These calculated values have been blurred a little, so none is exact

approximate HSE gives a complex of a fluorine-for-oxygen substitution and an aluminum-site vacancy in α-Al2O3 (remark: the host may rearrange around F_O–v_Al(+1)) a transition level above valence band (+1/0) of 1.19 eV.
approximate HSE predicts that a complex of an aluminum-for-hafnium substitution and a scandium-for-hafnium substitution in ferroelectric orthorhombic HfO2 has a binding energy (positive if they attract) (Fermi level at the conduction band's bottom) of -0.23 eV.
approximate HSE predicts that P on Te's site next to P on Te's site in ZnTe (F-43m) has a transition level above valence band (0/-2) of 0.48 eV.
approximate HSE predicts that a complex of a chlorine-for-oxygen substitution and a zinc-site vacancy in zincite (OZn) has a binding energy (positive if they attract) (Cl_O(+1) + v_Zn(0) → Cl_O–v_Zn(+1)) of 0.59 eV.
approximate HSE predicts that C on Si's site next to a vacancy of Si in alpha-quartz SiO2 (P3221) (remark: the host may rearrange around C_Si–v_Si(-1); C_Si–v_Si(-2) has rearranged away from the named sites; the host may rearrange around C_Si–v_Si(-2); C_Si–v_Si(-2) may not be converged; C_Si–v_Si can rearrange into a lower defect) has a transition level above valence band (-1/-2) of 4.15 eV.
approximate HSE gives a complex of a phosphorus-site vacancy and a hydrogen interstitial defect in zinc-blende GaP (F-43m) (remark: v_P–H_i can rearrange into a lower defect; v_P can rearrange into a lower defect) a binding energy (positive if they attract) (v_P(+1) + H_i(+1) → v_P–H_i(+2)) of 1.43 eV.
approximate HSE predicts that C on Si's site next to interstitial H in zinc-blende SiGe (F-43m) (an ordered alloy) (remark: C_Si–H_i(-1) can rearrange into a lower defect; C_Si–H_i can rearrange into a lower defect; C_Si(0) can rearrange into a lower defect) has a binding energy (positive if they attract) (Fermi level at the conduction band's bottom) of 0.78 eV.
approximate r²SCAN predicts that diffusion of titanium-site gallium via titanium vacancies in rutile O2Ti (P42/mnm) (net charge -5) (remark: The guest and the vacancy have formal charges of one sign, so they may repel, and be kept together only by the definition) has a migration barrier (within the (0 0 1) plane) of 2.07 eV.
approximate HSE gives a magnesium–oxygen divacancy in rock-salt MgO a binding energy (positive if they attract) (v_Mg(-2) + v_O(0) → v_Mg–v_O(-2)) of 0.4 eV.
approximate HSE predicts that Hf on Zr's site next to Mg on Zr's site in monoclinic ZrO2 (P21/c) has a binding energy (positive if they attract) (between neutral defects) of -0.81 eV.
approximate HSE gives He(i) diffusion in ordered ferroelectric Hf0.5Zr0.5O2 (Pc) (net charge 0) a migration barrier (within the (0 1 0) plane) of 1.12 eV.
approximate HSE gives a complex of a beryllium-for-gallium substitution and a beryllium-for-gallium substitution in wurtzite GaN a binding energy (positive if they attract) (Be_Ga(-1) + Be_Ga(0) → Be_Ga–Be_Ga(-1)) of 0.33 eV.